A fitted model's guesses for real and hypothetical materials (not calculations):

[ML-HSE06] Ag2 Ge1 Mg1 O4(100) (space group I-4, No. 82), from the bulk band edges: valence band maximum below the vacuum level = 7.65 eV
[ML-r2SCAN] Al3Ba on amorphous HfSiO4 with 2 O/nm² between them (remark: a learned potential made the glass): unrelaxed W_sep = 1.65 J/m2
[ML-r2SCAN+rVV10 with HSE06 band edges] BaO(001)/Mo(110) interface: Schottky barrier Φn = 0.49 eV
[ML-r2SCAN+rVV10 with HSE06 band edges] SrO(001)/Ni(001) interface: Schottky barrier Φn = 2.12 eV
[ML-r2SCAN] Mg2Sc2O5 (space group P2/m): average lattice thermal conductivity κL at 300 K without isotope scattering (Boltzmann transport equation, r2SCAN) = 10.6 W/(m·K)
[ML-r2SCAN, quasi-harmonic to first order] La3 Pd2 Rh6 Y1 (space group Cmce, No. 64): αV/3 at 300 K (r2SCAN) = 10.4 10⁻⁶/K
[ML-r2SCAN] YPuO4 (space group P4/mmm) (remark: without LO-TO splitting): highest phonon wavenumber at q = 0 (without LO–TO splitting) = 578 cm^-1
[ML-r2SCAN+rVV10] amorphous Zn50S29Sn21 oxide (remark: a learned potential made the glass): Young's modulus of elasticity = 77 GPa
[ML-r2SCAN] W–Si–S glass (22 at.% W, 12 at.% Si and 66 at.% S) (remark: a learned potential made the glass): ΔEf = -0.60 eV/atom
[ML-r2SCAN+rVV10 with HSE06 band edges] Fm-3m SrF2(111) on R-3m RbLaO2(10-14): valence band offset (film relative to the substrate) = -4.11 eV
[ML-r2SCAN+rVV10] Mo5 Te12 Zn2 (space group Fmm2, No. 42): bulk modulus K = 38.2 GPa
[ML-r2SCAN+rVV10 with HSE06 band edges] HfSiO4(100) [I41/amd] on a CaZrO3(100) [Pnma] substrate: valence band offset (film relative to the substrate) = -0.37 eV
[ML-r2SCAN with HSE06 band edges] CoAl/BeTe(001) stack (remark: this method failed a lab check): Schottky barrier Φn = 1.85 eV
[ML-r2SCAN+rVV10] Hf0.59Ge0.36Al0.05Ox glass (remark: a learned potential made the glass): Young's modulus of elasticity = 115 GPa
[ML-r2SCAN] Cu21Ag4Ir7 (space group Pm) (remark: without LO-TO splitting): highest phonon wavenumber at q = 0 (without LO–TO splitting) = 278 cm^-1
[ML-r2SCAN] RuO2/BP(110) stack: specific interfacial energy = -2.50 J/m2